# Properties predicted by machine learning for real and hypothetical materials

compound	functional	remark	electron barrier [eV]
amorphous Hf1O1.71N0.19 on monolayer MoS2	ML-r2SCAN with hybrid band edges	a learned potential made the glass; this method failed a lab check	2.22